A fitted model's guesses for materials that may not exist

Calculations on La5AuIn2 (space group Pbam) with ML-DFT (r2SCAN) yield a reflectance (dip in reflectance) of 52.4 %.
Calculations on Ba2SnBi4Pt5Au (space group R-3m) with ML-DFT (r2SCAN) yield a reflectance (dip in reflectance) of 42.7 %.
Calculations on CaBiAu2 (space group P2_1/m) with ML-DFT (r2SCAN) yield a reflectance (dip in reflectance) of 49.2 %.
With ML-DFT (r2SCAN), we obtain for BaSrYAg3 (space group P-1) a reflectance (dip in reflectance) of 42.2 %.
Calculations on La3Cu4Sn4 (space group Immm) with ML-DFT (r2SCAN) yield a reflectance (dip in reflectance) of 45.9 %.
With ML-r²SCAN+rVV10, we obtain for Ga6SnBi4 (space group P-6m2) a reflectance (dip in reflectance) of 72.8 %.
With ML-DFT (r2SCAN), we obtain for CuIr4Zn2Ge (space group P4/mmm) a reflectance (dip in reflectance) of 42.5 %.
Calculations on NdCu4Ag (space group P3m1) with ML-DFT (r2SCAN) yield a reflectance (dip in reflectance) of 48.7 %.